Estimated by a model fitted to DFT

HfO2 in Pca21, chromium atom at an interstitial site beside carbon replacing an oxygen atom by ML-predicted HSE06 (remark: shallow levels aren't counted) => -2/-3 level relative to the VBM 5.62 eV
SiC, +2 state of Hf on Si moving with a neighbouring V_Si, 4H by estimated r2SCAN => migration enthalpy 5.5 eV